amorphous Sb77Mg23 oxide; an ML model of a learned potential; density 4.3 g/cm³
non-crystalline Ga7Sb16Si4S73; an ML model of a learned potential; density 3.0 g/cm³
amorphous Si9Ga4Se66Te21; an ML model of a learned potential; density 4.3 g/cm³
amorphous S86Sc14 oxide; an ML model of a learned potential; density 2.9 g/cm³
non-crystalline Si0.66Ta0.25Mg0.09O1.104N0.621; an ML model of a learned potential; density 4.2 g/cm³
amorphous Ge22S49Se29; an ML model of a learned potential; density 2.9 g/cm³
amorphous Si67Ta21Ti12 oxynitride with 22% N; an ML model of a learned potential; density 3.7 g/cm³
non-crystalline 62GeO2–38MgO (mol%); an ML model of a learned potential; density 3.5 g/cm³
non-crystalline 37.5Ta2O5–43.8SiO2–18.8Al2O3 (mol%); an ML model of a learned potential; density 4.7 g/cm³
non-crystalline 68.4SiO2–31.6Al2O3 (mol%); an ML model of a learned potential; density 2.5 g/cm³
amorphous Ge34As9Se57; an ML model of a learned potential; density 4.3 g/cm³
non-crystalline 81GeO2–19SrO (mol%); an ML model of a learned potential; density 3.7 g/cm³
amorphous Sc52Si29Ti19 oxynitride with 18% N; an ML model of a learned potential; density 3.5 g/cm³
non-crystalline As18Se6Si6Te70; an ML model of a learned potential; density 5.3 g/cm³
non-crystalline Ge34Ga17Se49; an ML model of a learned potential; density 4.7 g/cm³
Si-Ti-Ta-O-N glass (cation ratio Si:Ti:Ta = 85:9:6, N/(N+O) = 0.06); an ML model of a learned potential; density 2.6 g/cm³
non-crystalline Al0.55Ge0.42Ta0.03O1.376N0.243; an ML model of a learned potential; density 3.6 g/cm³
non-crystalline 65.1SiO2–13.4Al2O3–18.6TiO2–2.9Y2O3 (mol%); an ML model of a learned potential; density 2.6 g/cm³
non-crystalline As24Ge22Te54; an ML model of a learned potential; density 5.2 g/cm³
non-crystalline Si0.79Al0.15Y0.06O1.355N0.36; an ML model of a learned potential; density 2.7 g/cm³
amorphous Ge14Si9Te32Se45; an ML model of a learned potential; density 4.3 g/cm³
non-crystalline Ge6Ga5Te89; an ML model of a learned potential; density 5.6 g/cm³
non-crystalline Ge54Te36S10; an ML model of a learned potential; density 5.0 g/cm³
non-crystalline As29Ge10S6Te55; an ML model of a learned potential; density 5.1 g/cm³